Neural-network predictions for real and hypothetical materials:

ML-DFT (r2SCAN) predicts that La5Nb9Mo15Pd4Se (P1) has a bandgap calculated with spin–orbit coupling (SOC) of 0.0 eV.